Approximate values from a learned model for possibly hypothetical materials (not first-principles results)

Calculations on monolayer PbI2/NiAl(110) with ML-r²SCAN+rVV10 yield an unrelaxed work of adhesion of 0.23 J/m2.
Calculations on the Y-Ti-Ag compound YTi5Ag8 in C2/m, No. 12 with ML-DFT-r2SCAN yield a G of 35.7 GPa.
Calculations on a neutral O vacancy in Na2Mg2Rh12O21 in C2/c (O-rich) with ML-DFT-r2SCAN yield a ΔEf of 2.94 eV.
Calculations on the (001) facet of W-Ga compound WGa2 in Pnma, No. 62 with ML-RPBE yield a work function of 4.27 eV.
With ML-r²SCAN+rVV10, we obtain for the TaB(111) (CrB structure)–Sn(100) interface (remark: this method failed a lab check) a work of separation of 2.26 J/m2.
Calculations on the (10-14) facet of strontium scandium antimonide (SrScSb2) in R-3m, No. 166 with an ML model of the study of adsorption in HSE06+D4 (starting from r²SCAN's structures) yield an energy of adsorption of OH from the D4-corrected HSE06 hybrid functional of -0.74 eV.
Calculations on the NaSb0.75Ta0.25O3/Y0.5Bi0.5Al0.25Lu0.75O3 heterojunction grown on Ba0.5Pb0.5ZrO3(001) with an ML model of a dielectric-dependent hybrid + spin-orbit coupling (remark: this method failed a lab check) yield a valence band offset of NaTa0.25Sb0.75O3 with respect to Y0.5Bi0.5Al0.25Lu0.75O3 of -1.13 eV.
Calculations on a film of ScGe on Ge(110) with ML-DFT-r2SCAN yield an energy per unit interface area of 0.75 J/m2.
Calculations on P-62m Pd2Si(0001)/P-6m2 GaSe(0001) with ML-r²SCAN+rVV10 with HSE06 band edges (remark: this method failed a lab check) yield an n-SBH of 0.37 eV.
With ML-DFT-r2SCAN, we obtain for AuCrPO3 in Cmcm, No. 63 a CBM effective mass of 1.17 mₑ.
Calculations on calcium gold oxide (CaAu2O4) in I41/a, No. 88 with ML-DFT-r2SCAN yield a static dielectric constant κ of 10.0.
With ML-DFT-r2SCAN, we obtain for silver niobium bromide (Ag2Nb3Br9) in C2/m, No. 12 an electronic part of the relative permittivity at the r²SCAN level of 5.41.
Calculations on Ba5Al9Zn30Co10Sb6 in C2/m, No. 12 with ML-DFT-r2SCAN yield a formation energy of -0.23 eV atom⁻¹.
With ML-r²SCAN+rVV10, we obtain for S5H3NO5 in C2/c, No. 15 a CBM effective mass of 4.2 mₑ.
Calculations on a gallium antisite on the selenium site in zinc selenogallate in P-42m, No. 111 with ML-DD-RSH-CAM (remark: further charges may be stable) yield a (0/-) thermodynamic transition level above the valence band edge of 2.19 eV.
Calculations on the (11-20) facet of cobalt nickel hydride (CoNiH2) in P-3m1, No. 164 with an ML model of the study of adsorption in HSE06+D4 (starting from r²SCAN's structures) yield an energy of adsorption of OH from the D4-corrected HSE06 hybrid functional of -0.35 eV.
With ML-r²SCAN with hybrid band edges, we obtain for a-Lu0.7Zr0.3O1.65 deposited on GaN (remark: a learned potential made the glass; this method failed a lab check) a conduction band offset of Lu0.7Zr0.3O1.65 with respect to GaN of 1.52 eV.
Calculations on Pm on Cu's site in CuO in P63mc with ML-r²SCAN with HSE06 band edges (remark: further charges may be stable; 4f levels left out) yield a (+/0) thermodynamic transition level above the valence band edge of 1.64 eV.
With ML-DFT-r2SCAN, we obtain for crystalline Sc3Zr on top of a-SiO2 (remark: a learned potential made the glass) an unrelaxed W_sep of 4.02 J/m2.
With an ML model of a learned potential, we obtain for a-GeSbSe (atomic ratio Ge:Sb:Se = 16:13:71) a mass per unit volume of 4.41 g/cm3.
Calculations on HfGe2N4 in R-3m, No. 166 with ML-DFT-r2SCAN yield an ε_inf of 6.10.
With ML-r²SCAN with HSE06 band edges, we obtain for a lithium dopant on a beryllium site in Er-Ir-Be compound ErIrBe4 in F-43m, No. 216 (growth conditions giving the lowest defect formation energy) (remark: further charges may be stable) a defect formation energy E^f for a mid-gap Fermi level of 0.15 eV.
Calculations on AgGaGe2P4 in I-4, No. 82 with ML-r²SCAN+rVV10 yield a bulk modulus B of 86 GPa.
With ML-DFT-r2SCAN, we obtain for a calcium molybdenum oxide(010) slab in Cmcm, No. 63 (from the bulk band edges) an IP of 8.53 eV.
With ML-r²SCAN+rVV10, we obtain for Pm-3m LaCd(110) on a P42/nmc ZrO2(001) substrate (remark: this method failed a lab check) a work of separation of 1.69 J/m2.
With ML-DFT-r2SCAN, we obtain for barium calcium tungsten oxide (BaCa7W8O32) in P-4, No. 81 a hole effective mass of 7.1 mₑ.
Calculations on a Np6VTc2Pt3Se7(010) slab in Pmm2, No. 25 with ML-r²SCAN+rVV10 yield a work function of 3.99 eV.
With ML-DFT-HSE06, we obtain for a selenium dopant on an arsenic site in Mg2Si2AsP3 in C2, No. 5 (remark: further charges may be stable) a (+/0) thermodynamic transition level above the valence band edge of 1.79 eV.
Calculations on a neutral Ge vacancy in Ta12Cu19Ge4 in R-3m (Ge-rich) with ML-DFT-r2SCAN yield a ΔEf of 2.72 eV.
With ML-r²SCAN+rVV10, we obtain for monolayer phosphorene/Al(111) an unrelaxed work of adhesion of 0.70 J/m2.
With ML-r²SCAN, quasi-harmonic to first order, we obtain for manganous sulfide in Ibam, No. 72 a r2SCAN-calculated average linear thermal expansivity at T = 300 K of 5.1 ppm/K.
With ML-DFT-r2SCAN, we obtain for SrSbPt2Ga2 in P-3m1 an estimated band gap Eg of 0.00 eV.